{"formula": "glassy AlSiScOx (Al:Si:Sc = 70:25:5)", "xc": "ML-r2SCAN", "remark": "a learned potential made the glass", "formation energy [eV/atom]": -3.09}
{"formula": "C16H6O8Pb2", "sg": "C2/m", "case": "N on the O site", "xc": "ML-r²SCAN+rVV10 with HSE06 band edges", "remark": "further charges may be stable", "transition level above valence band (+1/0) [eV]": 0.41}
{"formula": "Tb3GaTe2", "sg": "Immm", "xc": "ML-r²SCAN+rVV10", "formation energy [eV per atom]": -1.34}
{"formula": "film of MgCl2(0001) on Sr3P4(100)", "xc": "ML-r²SCAN+rVV10 with HSE06 band edges", "valence offset (film less substrate) [eV]": -4.87}